| Formula | Functional | Remark | Conduction band offset of the second layer with respect to the first layer [eV] |
|---|---|---|---|
| junction between Ga0.25In0.75As and In0.3125Al0.125Ga0.5625As0.25Sb0.75, coherently strained to (110)-oriented GaSb | ML-HSE06 with spin–orbit coupling | this method failed a lab check | 0.79 |
| junction between ZnTe0.5625Se0.4375 and Zn0.125Cd0.1875Mg0.6875Se, coherently strained to (001)-oriented ZnSe | ML-HSE06 with spin–orbit coupling | this method failed a lab check | -0.35 |
| junction between In0.75Al0.25As0.3125P0.125Sb0.5625 and Mg0.6875Cd0.3125Te, coherently strained to (110)-oriented CdSe0.0625Te0.9375 | ML-HSE06 with spin–orbit coupling | this method failed a lab check | 1.26 |
| junction between Ga0.75In0.25Sb and In0.0625Al0.625Ga0.3125Sb, coherently strained to (001)-oriented GaSb | ML-HSE06 with spin–orbit coupling | this method failed a lab check | 0.56 |